Estimated by a model fitted to DFT

At the ML-HSE06 level, a nearest-neighbor B_Sn–La_Sn pair in α-tin monoxide in P4/nmm, no. 129 (remark: shallow levels aren't counted) shows a transition level above valence band (+2/0) of 0.15 eV. At the ML-predicted HSE06 level, a nearest-neighbor Mg_Al–Sn_Al pair in α-aluminum oxide (remark: shallow levels aren't counted) shows a transition level above valence band (0/-2) of 6.26 eV. According to ML-HSE06, Te on O's site next to a vacancy of Si in alpha-quartz SiO2 in P3221 (remark: shallow levels aren't counted) has a transition level above valence band (+1/0) of 2.65 eV. At the ML-estimated HSE06 level, a nearest-neighbor C_Si–Sr_Hf pair in hafnon (hafnium silicate) (remark: shallow levels aren't counted) shows a transition level above valence band (0/-1) of 1.32 eV. At the estimated HSE06 level, the complex formed by Ba substituting for Zr and a vanadium interstitial in zircon-type ZrSiO4 (remark: shallow levels aren't counted) shows a transition level above valence band (+1/0) of 3.23 eV. According to ML-HSE06, a nearest-neighbor Ge_Si–O_C pair in 3C-silicon carbide (remark: shallow levels aren't counted) has a transition level above valence band (+2/+1) of 1.73 eV. According to ML-HSE06, Ga on Al's site next to interstitial F in zinc-blende AlAs in F-43m (remark: shallow levels aren't counted) has a transition level above valence band (+1/-1) of 0.56 eV. According to ML-predicted HSE06, a nearest-neighbor W_Hf–Li_i pair in monoclinic hafnia (remark: shallow levels aren't counted) has a transition level above valence band (0/-2) of 5.14 eV. According to estimated HSE06, a nearest-neighbor P_B–Ni_i pair in hexagonal boron nitride (remark: shallow levels aren't counted) has a transition level above valence band (+1/0) of 2.98 eV. At the surrogate HSE06 level, a nearest-neighbor Ag_Zr–Sr_Zr pair in monoclinic zirconium dioxide (remark: shallow levels aren't counted) shows a transition level above valence band (0/-1) of 0.8 eV. According to estimated HSE06, a nearest-neighbor B_Ga–Ni_i pair in beta-gallium(III) oxide in C2/m, no. 12 (remark: shallow levels aren't counted) has a transition level above valence band (+1/0) of 3.35 eV. According to estimated HSE06, a nearest-neighbor Fe_Hf–Ta_Hf pair in HZO in Pc, no. 7 (an ordered alloy) (remark: shallow levels aren't counted) has a transition level above valence band (-3/-5) of 5.41 eV. At the ML-estimated HSE06 level, a nearest-neighbor Zn_Ge–Ni_i pair in diamond-cubic germanium (remark: shallow levels aren't counted) shows a transition level above valence band (-1/-2) of 0.52 eV. According to surrogate HSE06, a nearest-neighbor As_N–Ti_Al pair in w-aluminum nitride (remark: shallow levels aren't counted) has a transition level above valence band (+4/+3) of 0.03 eV. According to ML-HSE06, a nearest-neighbor Ga_La–V_La pair in A-lanthana (remark: shallow levels aren't counted) has a transition level above valence band (0/-1) of 1.13 eV. At the surrogate HSE06 level, a nearest-neighbor In_Y–Y_O pair in C-type yttria (remark: shallow levels aren't counted) shows a transition level above valence band (+5/+3) of 2.11 eV. According to ML-predicted HSE06, a nearest-neighbor Be_Ga–Mn_i pair in alpha-gallium nitride (remark: shallow levels aren't counted) has a transition level above valence band (0/-1) of 3.11 eV. According to ML-estimated HSE06, a nearest-neighbor Zn_Sn–K_i pair in cassiterite (tin dioxide) (remark: shallow levels aren't counted) has a transition level above valence band (+2/+1) of 0.02 eV. At the ML-HSE06 level, Ba on Zn's site next to Cd on Zn's site in wurtzite ZnO in P63mc (remark: shallow levels aren't counted) shows a transition level above valence band (+1/0) of 0.37 eV. According to ML-estimated HSE06, Be on Si's site next to Li on Si's site in beta-Si3N4 in P63/m (remark: shallow levels aren't counted) has a transition level above valence band (-3/-4) of 2.83 eV. According to surrogate HSE06, Re on Zn's site next to Sn on Zn's site in zinc-blende ZnSe in F-43m (remark: shallow levels aren't counted) has a transition level above valence band (+2/+1) of 1.23 eV. According to ML-estimated HSE06, a nearest-neighbor V_Ga–F_i pair in zinc-blende gallium phosphide (remark: shallow levels aren't counted) has a transition level above valence band (-1/-2) of 0.92 eV. According to estimated HSE06, Be on Ge's site next to Ti on Ge's site in alpha-quartz GeO2 in P3121 (remark: shallow levels aren't counted) has a transition level above valence band (-1/-2) of 2.97 eV. According to estimated HSE06, a nearest-neighbor Cl_O–Na_Ti pair in tetragonal STO in I4/mcm, no. 140 (remark: shallow levels aren't counted) has a transition level above valence band (0/-2) of 1.06 eV. At the surrogate HSE06 level, a nearest-neighbor Ag_Si–Ga_Si pair in silicon-I (remark: shallow levels aren't counted) shows a transition level above valence band (+1/0) of 0.12 eV. At the surrogate HSE06 level, a nearest-neighbor N_O–Sc_Al pair in rhombohedral LAO (remark: shallow levels aren't counted) shows a transition level above valence band (+3/+1) of 1.31 eV. At the estimated HSE06 level, Ga on As's site next to Ti on Ga's site in zinc-blende GaAs in F-43m (remark: shallow levels aren't counted) shows a transition level above valence band (+1/0) of 0.13 eV. According to surrogate HSE06, Ca on Mg's site next to interstitial N in MgO in Fm-3m (remark: shallow levels aren't counted) has a transition level above valence band (+1/0) of 2.28 eV. At the ML-HSE06 level, Ga on Mo's site next to a vacancy of Mo in 2H-MoS2 in P63/mmc (remark: shallow levels aren't counted) shows a transition level above valence band (0/-1) of 0.29 eV. At the ML-predicted HSE06 level, a nearest-neighbor Ca_Ga–V_Ga pair in CuAu-I ordered InGaAs2 in P-4m2, no. 115 (an ordered alloy) (remark: shallow levels aren't counted) shows a transition level above valence band (0/-1) of 0.07 eV. At the ML-HSE06 level, Na on Ga's site next to Sc on Zn's site in InGaZnO4 in P2/m (an ordered alloy) (remark: shallow levels aren't counted) shows a transition level above valence band (+1/0) of 0.48 eV. According to ML-HSE06, a nearest-neighbor P_C–K_i pair in cubic diamond (carbon) (remark: shallow levels aren't counted) has a transition level above valence band (+1/0) of 4.3 eV.